Wherever a method is named below, the value is a machine-learned estimate of what it would give, not a calculation or measurement. Some random noise has been added.

ML-HSE06 predicts the pair stabilization energy (energy saved by combining two neutral defects into a neutral complex) for Na substituting for Si directly beside the Hf-on-Si substitution in Si to be 2.3 eV.
For an overlayer of Cd(0001) on zinc blende-type SiC(110) with 1.2e15 atoms/cm² of Mn at the buried interface (remark: not checked against measurements), we find the ML-r2SCAN separation energy per unit area (after relaxation, impurity kept on the side that minimizes the energy) to be 2.2 J/m2.
Within ML-HSE06, the binding energy for a complex of a single W atom replacing Ge and Ga on the Ge sublattice at nearest-neighbour separation in SiGe, ordered as zinc blende (the real alloy is random) (remark: all defects neutral) comes to 0.1 eV.
The ML-HSE06 functional places the defect binding energy (pair and separate parts all uncharged, positive means bound) for SiGe (F-43m) containing substitutional B on the Ge site and F occupying one Si site as nearest neighbours at about 1.0 eV.
We report the ML-HSE06 complex binding energy (sum of the two neutral formation energies minus that of the neutral pair) for the Sb-on-O substitution adjacent to the O interstitial in hexagonal La2O3 as 0.4 eV.
